# Estimates from a network trained on simulations for materials that may not exist (not simulated directly)

Crystal  Space group  Functional  Intrinsic resistivity at 300 K [micro-ohm cm]
SrIr2Mg2  I4/mmm  ML-r2SCAN  25.0
MgNb2Co6MoW2  P4mm  ML-PBEsol + spin-orbit coupling  41.6